Estimates, from a fitted model

Key facts about Se₄Ru
• ML-estimated band gap: 1.19 eV
For EuSF: ML-estimated bandgap ≈ 1.82 electronvolts
Room-temperature ML-estimated lattice constant a of NdV₆Sn₆ (P6/mmm, hexagonal): 6.016 ångströms
The ML-estimated static dielectric constant of KCAs takes the value 10.4.
The ML-estimated atomic volume Ω exhibited by BaMo₃O₄ is 14.3 Å³.
Product: Sr₂NbHo₀.₇In₀.₃La₀.₀₃₆O₆.₀₅
ML-estimated static dielectric constant: 32.5
RT ML-estimated band gap of Yb4Dy2MgO10: 3.6 eV
BaSrGa₄O₈ has a room-temperature ML-estimated formation enthalpy of -2.58 eV/atom.